formula, symmetry, theory, result
ZnO(10-10) with an Y3Si5 overlayer, -, ML-r²SCAN, interfacial energy σ -2.96 J m-2
rhombohedral NiFe2Tc, R-3m, ML-r²SCAN, ΔEf 0.09 eV/atom